Estimates from a network trained on simulations for materials that may not exist (not simulated directly):

CsTa2WS6 (cesium tantalum tungsten sulfide) in P63/mcm was studied in ML-r2SCAN+D4, where its shear modulus equals 24 GPa.
Within ML-r²SCAN, the (10-5) surface of Mg6Sn9N16 (magnesium tin nitride) in C2/m is found to have a surface energy of 1.4 J/m2.
Within ML-r²SCAN, the (01-12) surface of intermetallic MgPtCdGa in P-3m1 is found to have a surface energy of 1.0 J/m2.
Within ML-r2SCAN+rVV10, 1L WSi2N4/Ru(0001) is found to have a unrelaxed work of separation of 0.5 J/m².
Within ML-BEEF-vdW, on RPBE's structures, the (101) surface of intermetallic PtCo in P4/mmm is found to have an adsorption energy of S by BEEF-vdW of -1.5 eV.
Within ML-BEEF-vdW, on RPBE's structures, the (11-2) surface of SiTeSe in P21/c is found to have an adsorption energy of O by BEEF-vdW of 0.5 eV.
Within ML-r2SCAN+rVV10, Re(0001)/ZrO2-terminated cubic perovskite-structured BaZrO3(001) (remark: this method failed a lab check) is found to have a work of separation of 1.4 J/m².
Nd3Cu2Zn2As4 (neodymium copper zinc arsenide) in P-3m1 was studied in ML-r²SCAN, where its plasma frequency equals 3.3 eV.
The (110) surface of Co2ScAl in Fm-3m was studied in ML-RPBE, where its adsorption energy of H by RPBE equals -0.9 eV.
glassy Se31Si15Ga16S38 was studied in ML-r2SCAN+D3 (remark: a learned potential made the glass), where its formation energy equals -0.5 eV/atom.
Within ML-r²SCAN, C14H8I2N4 in P21/c is found to have a bulk modulus of 11 GPa.
Within ML-r²SCAN, glassy 91.3TiO2–8.7Ga2O3 (mol%) (remark: a learned potential made the glass) is found to have a static dielectric constant of 27.
The (010) surface of Cr11O18 (chromium oxide) in P1 was studied in ML-r²SCAN, where its adsorption energy of CO by r2SCAN equals -1.2 eV.
Within ML-r²SCAN, amorphous SiO2/HfO2 with an oxide layer of 75% Ag and 25% Sc (remark: a learned potential made the glass; this method failed a lab check; the HfO2 is largely crystalline) is found to have a threshold shift of -0.85 V.
Within ML-r²SCAN, Ra6YSc3S2O18 in P63mc is found to have a mean electron effective mass of 1.0 m_e.
F-43m ZnSe(110) on P21/m ZrS3(001) was studied in ML-r2SCAN+rVV10 (remark: this method failed a lab check), where its work of separation equals 0.2 J/m².